# ML estimates for materials that may not exist

P63/mcm Ti5Si3(10-10) on P21/c NdCuS2(001), fit 2 by ML-r2SCAN+rVV10 with HSE06 band edges (remark: this method failed a lab check; 4f levels left out) => n-type SBH 0.63 eV